Learned estimates of DFT results for known or invented materials (not first-principles results):

compound, space group, system, functional, remark, result
tin(II) bromide iodide, Pmmn, -, ML-rev-vdW-DF2, -, energy of formation -0.6 eV/atom
CsCl(100) with a cubic GeTe(111) overlayer, -, -, ML-r2SCAN+rVV10 with HSE06 band edges, -, valence offset (film less substrate) 3.1 eV
Pt(111)/Ba2OTe(001) stack, -, -, ML-r2SCAN+rVV10, this method failed a lab check, work of separation 1.3 J/m²
YTa4Ru2W, Pmma, -, ML-r2SCAN, -, shear modulus 84 GPa
In0.625Ga0.375As0.5P0.5/Hg0.625Cd0.1875Mg0.1875S0.875Se0.125 on InP(001), -, -, ML-HSE06 + spin-orbit coupling, this method failed a lab check, hole barrier from the first layer into the second 0.7 eV
SrLaMgRuO6, Pc, Dy on Ru's site, ML-HSE06, further charges may be stable; 4f levels left out, transition level above valence band (0/-1) 0.4 eV
potassium pentasulfide, Pnma, (121) facet, ML-r2SCAN, -, ionization energy 4.5 eV
Cs3BAs2, C2/c, (001) surface, an ML model of the study of adsorption in HSE06+D4 (starting from r2SCAN+rVV10's structures), -, adsorption energy of CO by HSE06+D4 -0.3 eV
Sr2InNbO6, P43212, -, ML-r2SCAN, without LO-TO splitting, top optical phonon 812 cm-1
BaPr2Lu2O7, Cc, -, ML-r2SCAN, -, bulk modulus 134 GPa
Th4PSe3, I4/mmm, (105) facet, ML-r2SCAN, -, work function 2.7 eV
BaAu2SnSe4, C2221, -, ML-r2SCAN, -, energy of formation -0.8 eV/atom
two-layer Cd(OK)2 slab, -, -, ML-r2SCAN+rVV10, this method failed a lab check, work of separation 0.34 J/m²
Si(110)–MgPd interface, -, -, ML-r2SCAN, -, interface energy 0.5 J/m²
"silicon niobium yttrium oxynitride glass (Nb/(Si+Nb+Y) = 0.14, Y/(Si+Nb+Y) = 0.06, N/(N+O) = 0.54)", -, -, ML-r2SCAN with HSE06's shift, a learned potential made the glass; this method failed a lab check, estimated Tauc gap 3.5 eV
SrScAgTe3, Cmcm, -, ML-r2SCAN+rVV10, -, hole mass 0.4 m_e
CdCuMnTe3, Cmcm, -, ML-r2SCAN+rVV10, -, plasma frequency 2.7 eV
Mg12ZrBi4Pd2Pt2, P1, -, ML-r2SCAN+rVV10, -, energy of formation -0.5 eV/atom
ZnxCd1−xTe (x = 0.0625)/CdxMg1−xTe (x = 0.8125) interface grown on MgTe(001), -, -, ML-HSE06 + spin-orbit coupling, this method failed a lab check, electron barrier from the first layer into the second 0.1 eV
Ge0.21Sb0.16Te0.19Se0.44 glass, -, -, ML-r2SCAN+D3, a learned potential made the glass, formation energy -0.1 eV/atom
Ca2NiTeO6, P21/c, (10-1) facet, ML-r2SCAN, -, surface energy 1.4 J/m2
CdSiSbP, Cc, magnesium substituting for cadmium, ML-r2SCAN with HSE06 band edges, further charges may be stable, transition level above valence band (+1/0) 0.0 eV
SrNaF6, P-1, -, ML-r2SCAN and HSE06, -, electronic permittivity 2.6
amorphous Ga2O3 on top of Si3Ge, -, -, ML-r2SCAN with hybrid band edges, a learned potential made the glass; this method failed a lab check, electron barrier -0.4 eV